Surrogate-model predictions for materials that may not exist (not first-principles results):

When the (111) Tl2KF7 surface [No. 65] is calculated with ML-DFT (r2SCAN), the ionization potential is 8.84 eV.
When the (110) surface of K2Ca5Hf2Ta2Re2O19 [Cmcm] is calculated with ML-DFT (r2SCAN), the ionization potential is 2.86 eV.
When the (01-12) HgMg2O3 surface [No. 164] is calculated with ML-DFT (r2SCAN), the ionization potential is 5.36 eV.
When the (100) Ga2Pt2Se7 surface [No. 12] is calculated with ML-DFT (r2SCAN), the ionization potential is 5.70 eV.
We ran ML-DFT (r2SCAN) on the (110) surface of BeS [F-43m] and found that its ionization potential is 6.73 eV.
We ran ML-r2SCAN+rVV10 on the (100) Ba4GeSe5 surface [No. 62] and found that its ionization potential is 4.34 eV.
We ran ML-DFT (r2SCAN) on the (11-23) Ti2Al6O13 surface [No. 148] and found that its ionization potential is 7.05 eV.
We ran ML-r2SCAN+rVV10 on the (110) Bi4Ni3Th3 surface [No. 220] and found that its ionization potential is 4.33 eV.
When the (0001) ScTlSe2 surface [No. 166] is calculated with ML-DFT (r2SCAN), the ionization potential is 3.92 eV.
We ran ML-DFT (r2SCAN) on the (110) SrN2O6 surface [No. 205] and found that its ionization potential is 7.55 eV.
When the (10-14) Sr4TeS3 surface [No. 166] is calculated with ML-r2SCAN+rVV10, the ionization potential is 4.18 eV.
We ran ML-DFT (r2SCAN) on the (110) Ni2ZrMgSb2 surface [No. 122] and found that its ionization potential is 4.09 eV.
When the (001) InTeI surface [No. 61] is calculated with ML-r2SCAN+rVV10, the ionization potential is 6.35 eV.
We ran ML-DFT (r2SCAN) on the (010) α-W2PrLiO8 surface (remark: 4f levels left out) and found that its ionization potential is 7.55 eV.
When the (210) Ca4CN4 surface [No. 62] is calculated with ML-DFT (r2SCAN), the ionization potential is 2.81 eV.
We ran ML-r2SCAN+rVV10 on the (10-1) MnNaBr4 surface [No. 15] and found that its ionization potential is 7.00 eV.
We ran ML-DFT (r2SCAN) on the (111) Cd3LiKO4 surface [No. 8] and found that its ionization potential is 4.36 eV.
When the (150) AlHgCuTe3 surface [No. 20] is calculated with ML-DFT (r2SCAN), the ionization potential is 5.06 eV.
We ran ML-DFT (r2SCAN) on the (110) RbTeO3 surface [No. 201] and found that its ionization potential is 5.32 eV.
We ran ML-DFT (r2SCAN) on the (31-2) B2C18O4F12 surface [No. 15] and found that its ionization potential is 6.89 eV.
We ran ML-DFT (r2SCAN) on the (101) Bi6Cd3Ta4Sr4O26 surface [No. 3] and found that its ionization potential is 5.38 eV.
When the (130) ThAg2Cs2S4 surface [No. 58] is calculated with ML-DFT (r2SCAN), the ionization potential is 4.24 eV.
When the (101) Sr3CO5 surface [No. 140] is calculated with ML-DFT (r2SCAN), the ionization potential is 4.54 eV.
When the (100) GeS surface [No. 62] is calculated with ML-r2SCAN+D4, the ionization potential is 5.10 eV.
When the (100) surface of Cu2CdGeSe2S2 [C2] is calculated with ML-DFT (r2SCAN), the ionization potential is 5.02 eV.
When the (20-1) surface of Lu4Ga2O9 [P21/c] is calculated with ML-r2SCAN+rVV10, the ionization potential is 5.74 eV.
We ran ML-r2SCAN+rVV10 on the (10-1) TlRbS surface [No. 11] and found that its ionization potential is 3.57 eV.
When the (010) NaBrO4·H2O surface [No. 15] is calculated with ML-r2SCAN+rVV10, the ionization potential is 8.08 eV.
We ran ML-DFT (r2SCAN) on the (001) Pb3Ca2O8 surface [No. 12] and found that its ionization potential is 6.60 eV.
When the (010) HfO2 surface [No. 14] is calculated with ML-r2SCAN+rVV10, the ionization potential is 7.42 eV.
When the (10-1) ZrGe7O16 surface [No. 5] is calculated with ML-DFT (r2SCAN), the ionization potential is 7.93 eV.
We ran ML-r2SCAN+U on the (010) In4Bi3GdO12 surface [No. 6] and found that its ionization potential is 5.76 eV.